Estimates, from a fitted model

# ML-estimated volume modulus [GPa]; ML-estimated total thermal conductivity [W/(m K)]; ML-estimated volume per atom [Å³ per atom]
Ge3O15Sm4Sn3 90 1.8 14.57
Ca2CrO6Re 180 4.0 11.16
Ti2AlC0.2N0.8 (P63/mmc) 170 27 13.11
F3NaSr 55 2.9 14.97
Na2O3Rh 90 3.9 11.15
Nb2Se4V 90 1.9 19.32
CaO4Pr2 110 2.1 15.27
I4Mg2O21Pb6Y2 58 0.73 15.73
Al2Ba6F26MgMn3 64 1.4 14.52
Ca2CoH6 (No. 225) 57 6.7 9.81
O23P4W5 64 5.3 13.63
Ga2HgO4 (No. 82) 110 3.8 13.06
FI4Ta (No. 82) 12 0.68 34.9
Mn0.99CrFe0.01Ir (Fm-3m) 180 15 13.42
CrMnNi 130 15 12.48
Bi2HoNi2 80 14 20.6
Ce0.9La0.1B6 (No. 221) 170 43 10.22
Mn0.0322Ni1.084Sn0.87Pt0.0138 130 19 15.87
AlO3Tm 210 6.9 9.98
ErRhO3 200 4.6 11.19
Au3DySe7 42 0.9 23.8
Nb0.2Mo0.8 (No. 229) 240 130 15.90
AlCsTe2 13 1.0 40.1
EuAl9Fe2 90 8 17.01
HPr2 42 9 24.3
Ba9Ca4Ge3Mn2O11 60 0.9 21.6
Ca0.4Ba0.6F2 62 3.0 16.71
O7Sr2Te2 80 1.9 14.90
Au3Ru5 230 45 14.91
TaP0.747Cd0.083 200 10 16.11
Pb2Rh2S7Sn2 43 1.1 22.1
Ba0.92Ni4Sn8.48Sb3.52 80 19 22.7